crystal, symmetry, functional, optical polarizability [Å³ per formula unit]
Bi2InS4I, C2/m, ML-HSE06, 35.5
calcium sodium fluoride (CaNa2F6), P-1, ML-HSE06, 8.3
MnCrTi(PO4)3, R3c, ML-r²SCAN+U and HSE06, 22.7
La2CI2, P-3m1, ML-r²SCAN and r²SCAN+rVV10, 25.3
Co(AsCl6)Cl, Imma, ML-r2SCAN, 26.4
nickel vanadium oxide (NiV3O8), P1, ML-HSE06, 19.6
Ta29AsN50, Amm2, ML-HSE06, 57.2
LiSrSbS3, P21/c, ML-r2SCAN, 20.3
Rb3NbTeS3, P1, ML-r²SCAN and r²SCAN+rVV10, 32.4
BiSCl, P63mc, ML-HSE06, 12.1
SnSBr3, C2/c, ML-r²SCAN+U+rVV10 and HSE06, 21.0
Bi2InO4Cl, C2/m, ML-HSE06, 17.8
Se(BF4)2, C2/c, ML-HSE06, 9.0
SrNb2O3(PO4)2, R-3c, ML-HSE06, 24.9
K3Sn2GeSe9, Cc, ML-HSE06, 60.4
BaSm2CuSi3O11, P21, ML-HSE06, 23.6
scandium vanadium iron oxide (Sc2V3FeO9), Cc, ML-r²SCAN+U and HSE06, 23.3
cobalt zirconium fluoride (CoZrF6), R-3, ML-HSE06, 8.0
C10H10ClN3O2S, Cc, ML-r2SCAN, 24.0
francium strontium fluoride (FrSrF3), Pm-3m, ML-HSE06, 7.6
calcium lithium oxide (CaLi2O4), Pnma, ML-r2SCAN, 6.67
InSb31O48, P1, ML-HSE06, 69
HfSnO4, P-1, ML-r2SCAN, 9.1
yttrium silver sulfide (YAgS2), R3m, ML-r²SCAN and r²SCAN+rVV10, 13.7
CrSnRuO6, P42nm, ML-PBEsol+U, 17.5
Na2LiBi3Se6O2, P-1, ML-HSE06, 52.5
TlTeCl, P63mc, ML-r²SCAN and r²SCAN+rVV10, 14.9
Ba3Mg4Zn2O12, Pm, ML-HSE06, 28.8
lead fluoride (PbF3), Fm-3m, ML-HSE06, 6.09
Ba8CaB6N12, Pm-3m, ML-HSE06, 58.0
YCuOTe, P4/nmm, ML-r2SCAN, 12.6
Li3AlMo2O6(VO4)2, P-1, ML-HSE06, 29.6